Predictions of a model fitted to DFT for possibly hypothetical materials (not calculations).

We ran ML-r²SCAN+rVV10 with HSE06 band edges on a Na-on-Te antisite defect (Na<sub>Te</sub>) in NaSmTe<sub>2</sub> [R-3m, No. 166] (at the allowed chemical potentials that minimize its formation energy) (remark: further charges may be stable) and found that its defect formation energy E^f for a mid-gap Fermi level is 0.97 eV.